At the ML-r2SCAN+U level, GaSn2F11 in Ibam shows a mh of 10.0 m_0.
At the ML-r²SCAN level, CsZr2(AsO4)3 in R-3c, #167 shows a mh of 4.0 m_0.